Surrogate-model predictions for real and hypothetical materials (not first-principles results)

ML-DFT (r2SCAN) predicts that SrAu3B2 (space group P6/mmm) has a volumetric mass density of 11.8 g cm⁻³.
ML-DFT (r2SCAN) predicts that InCr3Ca2GeSe9 (space group R-3m, no. 166) has a volumetric mass density of 4.78 g cm⁻³.
ML-DFT (r2SCAN) gives ordered Hf0.5Zr0.5VSb (space group I4mm, no. 107) a volumetric mass density of 8.67 g cm⁻³.
ML-r2SCAN+rVV10 gives PrHoTe2 (space group R3m) a volumetric mass density of 7.72 g cm⁻³.
ML-DFT (r2SCAN) gives SrGe7P12 (space group R-3) a volumetric mass density of 3.68 g cm⁻³.
ML-DFT (r2SCAN) gives RhLa3Se6 (space group R-3, no. 148) a volumetric mass density of 5.57 g cm⁻³.
ML-DFT (r2SCAN) predicts that YCo3Al2 (space group P6/mmm) has a volumetric mass density of 5.94 g cm⁻³.
ML-DFT (r2SCAN) gives Pd2P (space group Pnma, no. 62) a volumetric mass density of 9.1 g cm⁻³.
ML-DFT (r2SCAN) gives In2Zn3Mg8 (space group Cmmm, no. 65) a volumetric mass density of 3.60 g cm⁻³.
ML-DFT (r2SCAN) gives Mo3Ta2O12 (space group Pbcn, no. 60) a volumetric mass density of 4.68 g cm⁻³.
ML-DFT (r2SCAN) predicts that TiCo4Ir (space group F-43m) has a volumetric mass density of 10.9 g cm⁻³.
ML-DFT (r2SCAN) gives Ti2TcAl (space group Pmma) a volumetric mass density of 5.93 g cm⁻³.
ML-r2SCAN+rVV10 predicts that SiO4Se (space group P21/c, no. 14) has a volumetric mass density of 3.48 g cm⁻³.
ML-DFT (r2SCAN) predicts that Be3Y2SrNa6Ge3Te16 (space group I-42m, no. 121) has a volumetric mass density of 4.65 g cm⁻³.
ML-r2SCAN+rVV10 gives CaMg3Ru2O8 (space group R-3m) a volumetric mass density of 4.74 g cm⁻³.
ML-r2SCAN+U predicts that InRbCs2H6 (space group C2/c, no. 15) has a volumetric mass density of 3.48 g cm⁻³.